Machine-learning estimates, not calculations

When a cubic iron(110)/cubic AuZn(100) junction is calculated with ML-estimated r2SCAN+rVV10, the work of separation W_sep is 3.46 J m-2.
We ran ML-estimated r2SCAN+rVV10 on a bct indium(110)/orthorhombic SrGd₂O₄(001) junction (remark: this method failed a lab check: work of separation) and found that its work of separation W_sep is 0.77 J m-2.
When a hexagonal hafnium(101̄0)/trigonal platinum diselenide (0001) junction is calculated with ML-estimated r2SCAN+rVV10, the work of separation W_sep is 2.32 J m-2.
We ran ML-estimated r2SCAN+rVV10 on Pm-3m SrHg(100) on P63/mmc Co(10-11) and found that its work of separation W_sep is 2.3 J m-2.
When a cubic HoTl(100)/orthorhombic Sr₃Sn₂O₇(100) junction is calculated with ML-estimated r2SCAN+rVV10 (remark: this method failed a lab check: work of separation), the work of separation W_sep is 1.7 J m-2.
We ran ML-estimated r2SCAN+rVV10 on a cubic copper niobium sulfide (100)/cubic aluminum phosphide (100) junction and found that its work of separation W_sep is 1.43 J m-2.
When a cubic thorium mononitride (100)/NaCl-type terbium arsenide (100) junction is calculated with ML-estimated r2SCAN+rVV10, the work of separation W_sep is 1.43 J m-2.
When a cubic yttrium dodecaboride (100)/cubic zirconium dodecaboride (100) junction is calculated with ML-estimated r2SCAN+rVV10, the work of separation W_sep is 6.04 J m-2.
When a MgCu2-type ZrW₂(100)/monoclinic niobium ditelluride (201̄) junction is calculated with ML-estimated r2SCAN+rVV10, the work of separation W_sep is 2.21 J m-2.
We ran ML-estimated r2SCAN+rVV10 on a Pt₃Sn(111)/iridium oxide (101) stack (remark: this method has passed no lab check, and failed one on pairs that react) and found that its work of separation W_sep is 2.2 J m-2.
We ran ML-estimated r2SCAN+rVV10 on a tetragonal CoPt(100)/hexagonal LaGa₂(0001) junction and found that its work of separation W_sep is 3.88 J m-2.
We ran ML-estimated r2SCAN+rVV10 on a cubic barium stannate (110)/tetragonal zinc gallium telluride (100) junction and found that its work of separation W_sep is 0.34 J m-2.